Estimates, from a fitted model

Columns: ML-estimated direct gap [eV]; ML-estimated bulk modulus B [GPa]; ML-estimated modulus of rigidity [gigapascals]
La2Cl5 | 2.21 36.5 14.8
Tm2ZnSe4 | 1.89 62 25.7
K2SC2 | 4.38 23.4 9.8
Ga6Ge3Rb2Te14 | 1.25 21.1 12.0
Na3NbS4 | 2.85 25.2 11.0
BaTi4Cu3O12 | 2.15 177 95
Sr2SiMo4H4O16 | 2.95 53 30.8
CaNa2Ti6O14 | 4.01 142 63